Estimates, from a fitted model

Columns: ML-estimated energy gap [electron-volts]; ML-estimated volume per atom [Å³]; ML-estimated highest phonon frequency ω_max [cm^-1]; ML-estimated Young modulus [GPa]; ML-estimated melting point [K]
RbGe₀.₉₈Si₀.₀₂Cl₃: 3.8 31.0 368 15 477
Ge₀.₆Bi₀.₄IrS: 1.0 17.76 410 190 1511
Ga₂Si₃K₃O₁₂: 6.0 14.38 1040 80 1449
GaAs0.62Sb0.38: 0.8 24.8 261 100 1158
Li₂ZnSiS₄: 4.0 19.34 547 57 1265
C2/m Mg3Se3.8S0.2: 2.5 22.3 324 66 1296
Bi₅Nb₃S₁₄.₈Se₀.₂: 1.1 23.1 404 51 1161
LiSb(PS3)2: 2.4 22.5 587 28 769
Tl₆Se₀.₉₆S₀.₀₄I₄: 1.9 37.3 140 18 688
Zn₂.₃Sr₀.₇P₂: 1.3 19.87 314 100 1492
Ba₃Nb₂CrSb₂S₉: 0.9 25.0 412 62 1411
Ga3Ge6.3K3S20Si0.7: 3.2 23.9 505 41 1008
Ga5AgSe8: 1.9 24.5 279 56 1246
InAs₀.₄₃P₀.₅₇ (F4̄3m, No. 216): 0.9 26.3 316 79 1227
Ba₂VNiO₆: 1.7 13.62 808 130 1726
Ca₂Na₂Co₁₀H₂O₁₉: 1.5 9.56 1027 160 1473
Al0.12In1.88SiAg2Se6: 1.8 25.4 438 42 1107
Na₂CuVS₂.₈₅Se₀.₁₅: 1.3 19.88 423 48 1123
Hg₀.₉₂Cd₀.₀₈Se: 0.58 28.1 183 39 993
Eu₃Te₂O₉: 2.8 14.04 702 120 1566
LaV₂BiO₈: 2.6 13.95 889 90 1465
K₂TiCu₂Se₄: 1.7 24.4 328 43 1233
Cu₄BiO₁₀N₃: 2.1 12.43 1230 55 741
S₂.₀₉Sb₂Se₀.₉₁ (Pnma, No. 62): 1.4 25.2 307 38 823
Sc₀.₂Y₁.₈O₃: 5.7 14.58 625 180 2546
Cs₄SnBr₆: 3.6 42.2 135 14 796
Cs2Pd(ClBr2)2: 1.6 32.3 313 16 639
Ag₂SO₂ (Immm, No. 71): 2.3 15.66 848 34 798
Hf₀.₁₆Ti₀.₈₄Se₂: 0.08 22.1 298 57 1391
Tl2PtGe3O9: 2.6 14.54 838 90 1208
CsAlO₃: 4.9 17.15 920 58 1165
CaMgMnSb₂: 0.75 26.8 263 66 1298